Learned estimates of DFT results:

Q: What does ML-HSE06 give for CaBiAgS₃ [No. 11]?
A: The reflectance R (hν < Eg) is 0.219.

Task: estimate the ML-HSE06 result for cesium silver antimony bromide [No. 225].
Answer: reflectance R (hν < Eg) 0.136

Q: What does ML-r²SCAN and r²SCAN+rVV10 give for GeS₃ [No. 11]?
A: The reflectance R (hν < Eg) is 0.215.

Task: estimate the ML-HSE06 result for Dy₃Sb₅O₁₂ [No. 7].
Answer: reflectance R (hν < Eg) 0.125

Task: estimate the ML-r²SCAN+U+rVV10 and HSE06 result for Na3V2Cl9 [P63/mmc].
Answer: reflectance R (hν < Eg) 0.0654

Task: estimate the ML-r²SCAN result for CaAgAs [P4/nmm].
Answer: reflectance R (hν < Eg) 0.321

Task: estimate the ML-r²SCAN and r²SCAN+rVV10 result for BaSrNiP₂ [No. 1].
Answer: reflectance R (hν < Eg) 0.290

Task: estimate the ML-HSE06 result for K3Ba2AmO6 [P63/m].
Answer: reflectance R (hν < Eg) 0.087

Task: estimate the ML-HSE06 result for LaY₃Sc₄S₁₂ [No. 6].
Answer: reflectance R (hν < Eg) 0.190

Task: estimate the ML-r²SCAN result for PbSn₂S₅ [No. 62].
Answer: reflectance R (hν < Eg) 0.223

Q: What does ML-r²SCAN+U and HSE06 give for MnSe₆O₁₃ [No. 148]?
A: The reflectance R (hν < Eg) is 0.096.

Task: estimate the ML-HSE06 result for ScNiSb [No. 216].
Answer: reflectance R (hν < Eg) 0.351